Output of a DFT surrogate.

compound & space group & system & theory & remark & result \\
\hline
Sm6Pu4B5 & R-3m & - & ML-DFT (r2SCAN) & - & bulk modulus K 53 GPa \\
Nb$_{18}$Ti$_{5}$CuO$_{36}$ & P1, #1 & paired Cu-on-Nb and Nb-on-Cu antisites, charge: 0 & ML-r2SCAN+U & - & ΔE for site exchange of a nearby atom pair 2.27 eV \\
NaNbO3 & P1 & - & ML-DFT (r2SCAN) & - & static dielectric constant 38.6 \\
In$_{0.1875}$Al$_{0.8125}$As–In$_{0.375}$Ga$_{0.625}$As$_{0.3125}$P$_{0.6875}$ heterointerface, (001) orientation, at the in-plane lattice constant of AlAs$_{0.9375}$P$_{0.0625}$ & - & - & ML-HSE06 with spin–orbit coupling & this method failed a lab check & valence band step from In$_{0.375}$Ga$_{0.625}$As$_{0.3125}$P$_{0.6875}$ to In$_{0.1875}$Al$_{0.8125}$As -0.10 eV \\
GaN/Mg0.125Cd0.25Zn0.625O on Mg0.375Zn0.625O(0001) & - & - & ML-HSE06 with spin–orbit coupling & this method failed a lab check & valence band step from Mg$_{0.125}$Cd$_{0.25}$Zn$_{0.625}$O to GaN -0.03 eV \\
zirconium silicon sulfide contact to ML MoSSe (S side down) & - & - & ML-r2SCAN+rVV10 & - & W$_{ad}$ (unrelaxed) 0.31 J m⁻² \\
hafnium digermanide/O-terminated diamond(111) Schottky junction & - & - & ML-r2SCAN with HSE06 band edges & this method failed a lab check & n-type barrier height 3.49 eV \\
CaTe3 & P-421m & (001) surface, from the bulk band edges & ML-hybrid DFT (HSE06) & - & IP 5.91 eV \\